Machine-learning estimates for possibly hypothetical materials (not calculations).

When a-Ga33Te26Hf23Se18 is calculated with ML-r²SCAN+rVV10 (remark: a learned potential made the glass), the ρ is 7.34 g/cm^3.

When Ni53P40Fe7 amorphous alloy is calculated with ML-DFT (r2SCAN) (remark: a learned potential made the glass), the ρ is 6.54 g/cm^3.

We ran ML-r²SCAN+rVV10 on a-SiO2-Ga2O3-Bi2O3 (17.1 mol% Ga2O3 and 9.5 mol% Bi2O3, balance SiO2) (remark: a learned potential made the glass) and found that its ρ is 3.80 g/cm^3.

We ran ML-r²SCAN+rVV10 on a-S83Te13Ge4 (remark: a learned potential made the glass) and found that its ρ is 2.71 g/cm^3.

We ran ML-r²SCAN+rVV10 on a-Se52Sb38As10 (remark: a learned potential made the glass) and found that its ρ is 5.20 g/cm^3.

We ran ML-r²SCAN+rVV10 on a-Te55Sb26Se19 (remark: a learned potential made the glass) and found that its ρ is 5.69 g/cm^3.

We ran ML-r²SCAN+rVV10 on amorphous Ga16Ge84 (remark: a learned potential made the glass) and found that its ρ is 5.39 g/cm^3.

When a-Se31Te29Sb24S16 is calculated with ML-r²SCAN+rVV10 (remark: a learned potential made the glass), the ρ is 5.08 g/cm^3.